Learned estimates of DFT results for real and hypothetical materials (not calculations).

formula & symmetry & functional & result \\
\hline
Mg$_{3}$Ta$_{2}$O$_{8}$ & C2/c, monoclinic & ML-r²SCAN & Young's modulus 114 GPa \\
Rb$_{4}$OCl$_{2}$ & I4/mmm, tetragonal & ML-r²SCAN & widest phonon gap 40 cm-1 \\
Ta$_{8}$Co$_{2}$SnC$_{4}$ & P$\bar{4}$m2, tetragonal & ML-r²SCAN & resistivity times mean free path 26.7 ×10⁻¹⁶ Ω m² \\
Rb2K3PuO6 & Pm & ML-r²SCAN+U & Curie Weiss temperature 8 K \\
Eu3ScNi6Pb & P-4 & ML-r²SCAN & cohesive energy 4.03 eV/atom \\
Mo12PtIn3 & Pmmm & ML-r²SCAN & reflectance (633 nm) 61.9 % \\
YbInV2O8 & I-4m2 & ML-r²SCAN & cohesive energy with spin-orbit coupling 5.68 eV/atom \\
AcBiSeS$_{2}$ & P4/nmm, tetragonal & ML-r²SCAN shifted to the HSE06 gap & refractive index at long wavelengths 3.46 \\
Sr$_{5}$GeAt$_{4}$ & I4/m, tetragonal & ML-r²SCAN+rVV10 & interband ε2 (1.5 eV) 2.21 \\
Sn$_{20}$Sb$_{2}$As$_{5}$P$_{3}$Se$_{10}$ & Cm, monoclinic & ML-r²SCAN+rVV10 & lowest plasmon 15.8 eV \\
B$_{3}$PtSn$_{3}$ & C2/m, monoclinic & ML-r²SCAN & resistivity times mean free path along best axis 15.3 ×10⁻¹⁶ Ω m² \\
SrFeH$_{4}$ & I4/mcm, tetragonal & ML-r²SCAN+U and HSE06 & total infrared intensity 5995 km/mol \\